Approximate values from a learned model for known or invented materials.

ML-r²SCAN+rVV10 run on amorphous Si62La22Co16 oxide (remark: a learned potential made the glass) finished: mean cation coordination number = 4.73
ML-r²SCAN+rVV10 run on a-Ti–La–Hf–Nb–O (15.2 at.% Ti, 7.1 at.% La, 7.1 at.% Hf, 4.4 at.% Nb and 66.2 at.% O) (remark: a learned potential made the glass) finished: mean cation coordination number = 6.25
ML-r²SCAN+rVV10 run on a-Hf–Mg–O (30.8 at.% Hf, 3.8 at.% Mg and 65.4 at.% O) (remark: a learned potential made the glass) finished: mean cation coordination number = 6.27
ML-r²SCAN+rVV10 run on a-Na–Bi–Te–O (28.5 at.% Na, 14.5 at.% Bi, 7 at.% Te and 50 at.% O) (remark: a learned potential made the glass) finished: mean cation coordination number = 4.65
ML-r²SCAN+rVV10 run on a-Ti–Zr–O (24 at.% Ti, 9.3 at.% Zr and 66.7 at.% O) (remark: a learned potential made the glass) finished: mean cation coordination number = 5.97
ML-r²SCAN+rVV10 run on a-Hf–Ba–Y–O–N (18.4 at.% Hf, 18.4 at.% Ba, 6 at.% Y, 43.5 at.% O and 13.7 at.% N) (remark: a learned potential made the glass) finished: mean cation coordination number = 5.78
ML-r²SCAN+rVV10 run on a-Ta–Nb–Sc–La–O (15.34 at.% Ta, 10.91 at.% Nb, 2.36 at.% Sc, 0.88 at.% La and 70.5 at.% O) (remark: a learned potential made the glass) finished: mean cation coordination number = 5.72
ML-r²SCAN+rVV10 run on a-Al–Si–Nb–O (13.3 at.% Al, 11.9 at.% Si, 8.9 at.% Nb and 65.9 at.% O) (remark: a learned potential made the glass) finished: mean cation coordination number = 4.45
ML-r²SCAN+rVV10 run on amorphous Ta57La36Zr7 oxide (remark: a learned potential made the glass) finished: mean cation coordination number = 6.47
ML-r²SCAN+rVV10 run on a-Y–Ca–Ba–O–N (20.9 at.% Y, 13.6 at.% Ca, 10.9 at.% Ba, 51.8 at.% O and 2.7 at.% N) (remark: a learned potential made the glass) finished: mean cation coordination number = 5.58
ML-r²SCAN+rVV10 run on amorphous Al71Ta22B7 oxide (remark: a learned potential made the glass) finished: mean cation coordination number = 4.77
ML-r²SCAN+rVV10 run on amorphous La46Y36Ta18 oxide (remark: a learned potential made the glass) finished: mean cation coordination number = 6.49